ML estimates for known or invented materials (not first-principles results):

When CsRb2YF6 (C2/m, #12) (at 300 K) is calculated with ML-r²SCAN, the isotopically pure κph is 0.7 W/m·K.
When P7S10 (R32) is calculated with ML-r²SCAN+rVV10, the average lattice thermal conductivity κL at room temperature without isotope scattering (Boltzmann transport equation, r2SCAN) is 1.2 W/m·K.
We ran ML-r²SCAN+rVV10 on Al2SbP (I-42d, #122) and found that its average lattice thermal conductivity κL at room temperature without isotope scattering (Boltzmann transport equation, r2SCAN) is 34 W/m·K.
When ferric phosphate (Cmmm, #65) (at 300 K) is calculated with ML-r²SCAN+U, the isotopically pure κph is 21 W/m·K.
When Pb3SnTe4 (Pmn21, #31) (temperature: 300) is calculated with ML-r²SCAN+rVV10, the average lattice thermal conductivity κL at room temperature without isotope scattering (Boltzmann transport equation, r2SCAN) is 0.7 W/m·K.
When MgAl4Zn2Se8S (Pca21, #29) is calculated with ML-r²SCAN+rVV10, the average lattice thermal conductivity κL at room temperature without isotope scattering (Boltzmann transport equation, r2SCAN) is 7 W/m·K.
We ran ML-r²SCAN on Y2AlGaO6 (R3m, #160) (temperature: 300) and found that its average lattice thermal conductivity κL at room temperature without isotope scattering (Boltzmann transport equation, r2SCAN) is 7 W/m·K.
We ran ML-r²SCAN on ZnTi2O4F2 (C2, #5) (at 300 K) and found that its isotopically pure κph is 4 W/m·K.
We ran ML-r²SCAN on MgHg3S4 (P-43m, #215) and found that its average lattice thermal conductivity κL at room temperature without isotope scattering (Boltzmann transport equation, r2SCAN) is 0.6 W/m·K.
We ran ML-r²SCAN on Lu2CuGe4O12 (P-1, #2) (at 300 K) and found that its isotopically pure κph is 5 W/m·K.
We ran ML-r²SCAN on LiBiN3 (R-3) (at 300 K) and found that its isotopically pure κph is 2.6 W/m·K.
When Ba4Ra2Mg2CdSe9 (P3, #143) (at 300 K) is calculated with ML-r²SCAN+rVV10, the isotopically pure κph is 0.8 W/m·K.
When MnTi2O5 (Cc, #9) (at 300 K) is calculated with ML-r²SCAN+U, the isotopically pure κph is 5 W/m·K.
When Be4PoO3 (P-43m, #215) (temperature: 300) is calculated with ML-r²SCAN+rVV10, the average lattice thermal conductivity κL at room temperature without isotope scattering (Boltzmann transport equation, r2SCAN) is 34 W/m·K.
We ran ML-r²SCAN on ScTa3S6 (P6322, #182) (temperature: 300) and found that its average lattice thermal conductivity κL at room temperature without isotope scattering (Boltzmann transport equation, r2SCAN) is 19 W/m·K.
We ran ML-r²SCAN on W5V3O12 (P1) and found that its average lattice thermal conductivity κL at room temperature without isotope scattering (Boltzmann transport equation, r2SCAN) is 12 W/m·K.
When MgSr2BeO4 (P-1) (at 300 K) is calculated with ML-r²SCAN, the isotopically pure κph is 3.1 W/m·K.
When Gd2MnAl2SnTe8 (C2/m, #12) (at 300 K) is calculated with ML-r²SCAN+rVV10, the isotopically pure κph is 1.0 W/m·K.
We ran ML-r²SCAN on PbZnSe2 (Pbca, #61) (temperature: 300) and found that its average lattice thermal conductivity κL at room temperature without isotope scattering (Boltzmann transport equation, r2SCAN) is 0.6 W/m·K.
When Si5H8Cl4 (I-4) (at 300 K) is calculated with ML-r²SCAN+rVV10, the isotopically pure κph is 0.8 W/m·K.
When Sr2FeSbO6 (P21/c, #14) (at 300 K) is calculated with ML-r²SCAN+U, the isotopically pure κph is 3.1 W/m·K.
We ran ML-r²SCAN+rVV10 on Hf4As2Se13 (I-4, #82) (at 300 K) and found that its isotopically pure κph is 1.6 W/m·K.
We ran ML-r²SCAN on NdCr2InS6 (R3) (at 300 K) and found that its isotopically pure κph is 3 W/m·K.
When ZnAlAsS (Pmn21, #31) (temperature: 300) is calculated with ML-r²SCAN, the average lattice thermal conductivity κL at room temperature without isotope scattering (Boltzmann transport equation, r2SCAN) is 17 W/m·K.